All values below are estimates from a machine-learned model of what the named method would give, not calculations or measurements. Some random noise has been added.

Going by estimated HSE06, the binding energy (neutral pair relative to its separate neutral parts, positive if bound) for the nearest-neighbour configuration of the Cu interstitial and the Se-on-Si substitution in SiGe (F-43m) should be 0.2 eV.
In this work, the pairing energy (isolated neutral defects minus neutral pair, positive if bound) for Y on the Si sublattice as a nearest neighbour of a vacancy on the Ge sublattice in SiGe, ordered as zinc blende (the real alloy is random) at the estimated HSE06 level is 3.3 eV.
Within estimated HSE06, the stepwise interstitial binding energy for Si containing a single Ni interstitial attached to the BeV cluster (remark: all defects neutral) comes to 3.01 eV.
In estimated HSE06, the binding energy (drop in energy from two distant neutral defects to one neutral pair) associated with C occupying one Ge site immediately neighbouring substitutional Be on the Ge site in germanium is 0.2 eV.
The estimated HSE06 prediction for the pair binding strength (energy by which the neutral pair lies below its separate neutral constituents) of a complex of Re at a site normally held by Si and a single Br atom replacing Si at nearest-neighbour separation in SiGe is about 2.0 eV.
Our estimated HSE06 estimate of the sequential binding energy (energy with which the preformed neutral cluster holds one further neutral interstitial) for Co at an interstitial site held at a vacancy decorated with two N on adjacent substitutional sites in silicon is 1.97 eV.
Estimated defect-defect binding energy for the first-neighbour pair formed by P on the Ge sublattice and Se substituting for Ge in SiGe, ordered as zinc blende (the real alloy is random) (remark: all defects neutral) (estimated HSE06): 0.76 eV.
